formula; space group; case; functional; result
P41212 SiO2(101) on P63/mmc Dy(0001); -; -; ML-r2SCAN+rVV10; shortest nearest-neighbour distance across the interface 2.2 angstrom
Sr₄GaTaO₈; Cmmm; at T = 300 K; ML-r2SCAN+U; κL 3.5 W/(m·K)